Provenance: each value below was estimated by a machine-learned model emulating the named method, and none was calculated or measured. Some random noise has been added.

Note on a pair of adjacent defects in CaF2 comprising Pd occupying one Ca site and a single Li interstitial (remark: all defects neutral): defect-defect binding energy with ML-HSE06 is 2.9 eV.
With the ML-HSE06 functional, the pairing energy (isolated neutral defects minus neutral pair, positive if bound) for zinc-blende GaAs containing the Cl interstitial and a vacant As site as nearest neighbours works out to about 4.76 eV.
At the ML-HSE06 level, the defect-pair binding energy for interstitial Pt and an interstitial Li atom in adjacent positions in the C lattice (remark: all defects neutral) is about 3.0 eV.
[ML-HSE06] The pair stabilization energy (energy saved by combining two neutral defects into a neutral complex) for interstitial Ag directly beside a single Mo atom replacing Ti in tetragonal SrTiO3 is 2.56 eV.
[ML-HSE06] The pairing energy (isolated neutral defects minus neutral pair, positive if bound) for the V_N defect in the first coordination shell of substitutional W on the Si site in Si2N2O (Cmc21) is about 3.7 eV.
For the neutral-state binding energy for Na substituting for La in the first coordination shell of substitutional Sn on the La site in LaAlO3, the ML-HSE06 value is 3.32 eV.
Note that the ML-HSE06 neutral-pair binding energy (positive when the pair is more stable than its separate neutral parts) for the V_O defect next to F substituting for O in orthorhombic Si2N2O is 1.3 eV.
The binding energy that ML-HSE06 assigns to monolayer MoS2 with the Ag adatom sitting right next to a single Cr atom replacing Mo (remark: all defects neutral) is 1.70 eV.
For the binding energy (neutral pair relative to its separate neutral parts, positive if bound) for an extra C atom between lattice sites with a single W atom replacing Sn as its nearest neighbour in SnO2 (P42/mnm), the ML-HSE06 value is 0.62 eV.
For the binding energy (drop in energy from two distant neutral defects to one neutral pair) of an adsorbed Zn atom with an added Co atom on top of the layer as its nearest neighbour in monolayer MoTe2, ML-HSE06 yields 1.6 eV.
Our ML-HSE06 estimate of the pairing energy (isolated neutral defects minus neutral pair, positive if bound) for the 1NN complex of As on the O sublattice with Bi on the Ga sublattice in InGaZnO4 (P2/m) is about 1.06 eV.
For the Cr interstitial trapped at an empty P lattice site in zinc-blende InP, the neutral complex binding energy expected from ML-HSE06 is about 2.3 eV.
Using ML-HSE06, we find that the complex binding energy (sum of the two neutral formation energies minus that of the neutral pair) for W substituting for B and the S_i defect in adjacent positions in the cubic BN lattice is 2.1 eV.
In this work, the pair stabilization energy (energy saved by combining two neutral defects into a neutral complex) for one Li atom in place of a host Zn atom next to one Fe atom in an interstitial position in InGaZnO4 at the ML-HSE06 level is 3.7 eV.
For reference, the ML-HSE06 neutral-pair binding energy for a defect pair in LaAlO3 with an extra Co atom between lattice sites next to substitutional Co on the Al site is 0.82 eV.
ML-HSE06 puts the association energy (energy released on pairing, with all species neutral) for the Zn interstitial and one P atom in place of a host O atom in adjacent positions in the θ-Al2O3 lattice at 3.9 eV.
